Estimates from a network trained on simulations for real and hypothetical materials

When H14C11SeSO3 [P212121] is calculated with ML-r2SCAN+rVV10, the estimated band-gap energy is 3.60 eV.
When Ga3AuZr4 [Pmm2, No. 25] is calculated with ML-DFT-r2SCAN, the incompressibility is 125 GPa.
We ran ML-r2SCAN+rVV10 with HSE06 band edges on a cubic K2SnCl6(100)/tetragonal Ba2SnO4(001) heterostructure and found that its valence band offset of K2SnCl6 with respect to Ba2SnO4 is -1.92 eV.
We ran ML-DFT-HSE06 on MgH15C4N3Cl2 [C2/m, No. 12] and found that its estimated band-gap energy is 6.41 eV.
We ran ML-DFT-r2SCAN on NaCl3O8 [I-4, No. 82] and found that its E_f is -0.15 eV per atom.
We ran ML-HSE06 + SOC on the In0.6875Al0.3125As0.875Sb0.125–In0.75Ga0.25As0.375P0.625 heterointerface on a (001) GaSb substrate (remark: this method failed a lab check) and found that its valence band offset of In0.6875Al0.3125As0.875Sb0.125 with respect to In0.75Ga0.25As0.375P0.625 is 0.06 eV.
When AuBiTe [Pmn2_1, No. 31] is calculated with ML-DFT-HSE06, the estimated band-gap energy is 0.00 eV.
When zirconium incorporated on the scandium sublattice in Sc4Ba3O9 [R-3m, No. 166] is calculated with ML-DFT-HSE06 (remark: further charges may be stable), the charge-state transition level (+/0) referenced to the VBM is 4.40 eV.